# Properties predicted by machine learning for real and hypothetical materials (not simulated directly)

Crystal & Symmetry & Theory & Static dielectric constant \\
\hline
BiYSe$_3$ & P2$_1$/m & ML-r²SCAN and r²SCAN+rVV10 & 24 \\
Sr3As2 & P-3m1 & ML-r²SCAN and r²SCAN+rVV10 & 17 \\
SmPS$_4$ & I4$_1$/acd & ML-r2SCAN meta-GGA & 10 \\
CeNiTeO6 & P4_2nm & ML-r²SCAN+U and HSE06 & 14 \\
WSr$_3$N$_4$ & Pmn2$_1$ & ML-r2SCAN meta-GGA & 10 \\
In$_2$Ca$_2$O$_5$ & C2/m & ML-r2SCAN meta-GGA & 14 \\
ZnAlSb$_8$NO$_{15}$ & P$\bar{1}$ & ML-r²SCAN and HSE06 & 15 \\
YCrO3 & Pnma & ML-r²SCAN+U and HSE06 & 16 \\
Rh$_{15}$FeO$_{24}$ & P1 & ML-HSE06 hybrid DFT & 13 \\
ZnIn2SeS3 & P1 & ML-HSE06 hybrid DFT & 9 \\
Li2ZnO2 & I4/mmm & ML-r²SCAN+U and HSE06 & 7 \\
ZrSm$_2$PbO$_7$ & Ama2 & ML-r²SCAN and HSE06 & 22 \\
K2Co4SnW2S10 & P3m1 & ML-r²SCAN and r²SCAN+rVV10 & 11 \\
SmY3O6 & Cccm & ML-r2SCAN meta-GGA & 15 \\
PtRb$_2$FrO$_4$ & Immm & ML-r2SCAN meta-GGA & 10 \\
iron oxybromide & P4/nmm & ML-r²SCAN and r²SCAN+rVV10 & 12 \\
Ag$_3$LaSe$_3$ & Immm & ML-r2SCAN meta-GGA & 19 \\
B$_2$P$_2$O$_7$F$_2$ & P$\bar{1}$ & ML-r2SCAN meta-GGA & 4.2 \\
Pr$_2$RbCsSe$_3$S$_3$ & P$\bar{1}$ & ML-r²SCAN and r²SCAN+rVV10 & 10 \\
Ga$_2$SrSe$_2$S$_2$ & Cccm & ML-r²SCAN and r²SCAN+rVV10 & 9 \\
Re$_2$O$_{13}$S$_2$ & Pba2 & ML-r²SCAN+rVV10 and HSE06 & 6.1 \\
Sn$_4$Ge$_2$Te$_3$S$_3$ & Pca2$_1$ & ML-r²SCAN+rVV10 & 68 \\
Ag$_3$Ga$_6$Li$_3$Te$_8$S$_4$ & C2 & ML-r²SCAN and r²SCAN+rVV10 & 10 \\
TcBeCsF$_{10}$ & Cc & ML-r²SCAN and HSE06 & 5.1 \\
nickel molybdate & P2/c & ML-PBEsol+U & 17 \\
Al2GeO5 & Cmcm & ML-r2SCAN meta-GGA & 12 \\
LaNI & C2/m & ML-r²SCANh & 12 \\
H$_9$C$_9$SN$_2$ & P2$_1$/c & ML-r²SCAN+rVV10 and PBEsol+U & 4.3 \\
Mn$_2$CdTl$_3$F$_9$ & P$\bar{3}$m1 & ML-r²SCAN+U and HSE06 & 25 \\
PdY$_2$S$_5$ & Pnma & ML-r2SCAN meta-GGA & 20 \\
AgBS$_2$ & I$\bar{4}$2d & ML-r2SCAN meta-GGA & 9 \\
Zr$_2$SmLaO$_7$ & Imma & ML-r2SCAN meta-GGA & 35 \\